CoCO3 (#167) (at 300 kelvin) was studied in ML-r²SCAN+U, where its κ-weighted median phonon relaxation time equals 5 ps.
Au2Ni3Cu2O8 (#62) (at 300 kelvin) was studied in ML-r2SCAN meta-GGA, where its κ-weighted median phonon relaxation time equals 34 ps.
MoLaN3 (#15) (at 300 kelvin) was studied in ML-r2SCAN meta-GGA, where its κ-weighted median phonon relaxation time equals 10 ps.
Within ML-r2SCAN meta-GGA, ordered Cd0.5Zn0.5SiAs2 (#82) (at 300 kelvin) is found to have a κ-weighted median phonon relaxation time of 83 ps.
ZrCuBiS4 (#74) (at 300 kelvin) was studied in ML-r2SCAN meta-GGA, where its κ-weighted median phonon relaxation time equals 24 ps.
InGeTe (P3m1) (at 300 K) was studied in ML-r²SCAN+rVV10, where its κ-weighted median phonon relaxation time equals 38 ps.
Within ML-r2SCAN meta-GGA, Ag2TbSbS2 (#19) (at 300 kelvin) is found to have a κ-weighted median phonon relaxation time of 7 ps.
Within ML-r²SCAN+rVV10, Cs3Au3Bi2 (R-3m) (at 300 K) is found to have a κ-weighted median phonon relaxation time of 5 ps.